Surrogate-model predictions for possibly hypothetical materials (not simulated directly)

Task: estimate the ML-r2SCAN+rVV10 result for a Co$_{2}$MnSn (100)/InP (110) stack (remark: this method failed a lab check).
Answer: separation work 2.8 J/m²

Q: What does ML-r2SCAN+rVV10 give for a NaTmS$_{2}$ (10$\bar{1}$4)/CaZn$_{2}$As$_{2}$ (0001) stack (remark: this method failed a lab check)?
A: The separation work is 0.8 J/m².

Q: What does ML-r2SCAN+rVV10 give for a CaO (100)/SiB$_{3}$ (100) stack, coincidence cell 2 (remark: this method failed a lab check)?
A: The separation work is 1.5 J/m².

Q: What does ML-r2SCAN+rVV10 give for a ZrH$_{2}$ (101)/Bi$_{2}$Te$_{2}$S (0001) stack (remark: this method failed a lab check)?
A: The separation work is 0.7 J/m².

Q: What does ML-r2SCAN+rVV10 give for a Lu (10$\bar{1}$1)/La$_{2}$O$_{2}$S (01$\bar{1}$1) stack (remark: this method failed a lab check)?
A: The separation work is 1.6 J/m².

Q: What does ML-r2SCAN+rVV10 give for a FePt (001)/BiOF (001) stack (remark: this method failed a lab check)?
A: The separation work is 1.0 J/m².

Q: What does ML-r2SCAN+rVV10 give for a HoTe (100)/hexagonal Rh (0001) stack (remark: this method failed a lab check)?
A: The separation work is 2.9 J/m².

Q: What does ML-r2SCAN+rVV10 give for a CaAg (010)/Zn$_{2}$SnO$_{4}$ (011) [spinel (111)] stack, coincidence cell 4 (remark: this method failed a lab check)?
A: The separation work is 2.5 J/m².

Task: estimate the ML-r2SCAN+rVV10 result for a HfSi (110)/ZrC (100) stack (remark: this method failed a lab check).
Answer: separation work 2.4 J/m²

Task: estimate the ML-r2SCAN+rVV10 result for a BaTe$_{3}$ (100)/Sb$_{2}$Se$_{3}$ (100) stack, coincidence cell 2 (remark: this method failed a lab check).
Answer: separation work 0.3 J/m²

Q: What does ML-r2SCAN+rVV10 give for Fm-3m Ag(100) on Pnnm CaCl2(010) (remark: this method failed a lab check)?
A: The separation work is 0.4 J/m².

Q: What does ML-r2SCAN+rVV10 give for an In (101)/Zr$_{3}$GeO$_{8}$ (001) stack (remark: this method failed a lab check)?
A: The separation work is 0.5 J/m².

Task: estimate the ML-r2SCAN+rVV10 result for an InSb (100)/MoSe$_{2}$ (0001) stack (remark: this method failed a lab check).
Answer: separation work 0.3 J/m²

Task: estimate the ML-r2SCAN+rVV10 result for P42/mnm TiO2(100) on Fm-3m Cu(100) (remark: this method failed a lab check).
Answer: separation work 1.0 J/m²

Task: estimate the ML-r2SCAN+rVV10 result for an AlF$_{3}$ (01$\bar{1}$2)/Sc$_{2}$O$_{3}$ (100) stack (remark: this method failed a lab check).
Answer: separation work 1.4 J/m²

Q: What does ML-r2SCAN+rVV10 give for a Pd$_{7}$Se$_{4}$ (110)/Ge (110) stack, coincidence cell 2 (remark: this method failed a lab check)?
A: The separation work is 2.2 J/m².

Q: What does ML-r2SCAN+rVV10 give for an YAlO$_{3}$ (100)/LaCuOS (001) stack (remark: this method failed a lab check)?
A: The separation work is 1.2 J/m².

Q: What does ML-r2SCAN+rVV10 give for a Pd$_{2}$Si (10$\bar{1}$0)/CaAl$_{4}$O$_{7}$ (100) stack (remark: this method failed a lab check)?
A: The separation work is 0.9 J/m².

Q: What does ML-r2SCAN+rVV10 give for a Rb$_{2}$S (110)/Cu$_{3}$VSe$_{4}$ (110) stack, coincidence cell 2 (remark: this method failed a lab check)?
A: The separation work is 0.9 J/m².

Q: What does ML-r2SCAN+rVV10 give for a ZrN (100)/CaI$_{2}$ (0001) stack (remark: this method failed a lab check)?
A: The separation work is 0.4 J/m².

Q: What does ML-r2SCAN+rVV10 give for a Ru (0001)/BaPdS$_{2}$ (010) stack (remark: this method failed a lab check)?
A: The separation work is 1.7 J/m².

Q: What does ML-r2SCAN+rVV10 give for Fm-3m Ar(110) on Fm-3m Ir2P(111) (remark: this method failed a lab check)?
A: The separation work is 0.2 J/m².

Task: estimate the ML-r2SCAN+rVV10 result for P42/mnm MoO2(100) on Pnma Ca2Sn(100) (remark: this method failed a lab check).
Answer: separation work 1.8 J/m²

Q: What does ML-r2SCAN+rVV10 give for a NaHoS$_{2}$ (10$\bar{1}$4)/BaSrTi$_{2}$O$_{6}$ (100) [perovskite (110)] stack (remark: this method failed a lab check)?
A: The separation work is 1.0 J/m².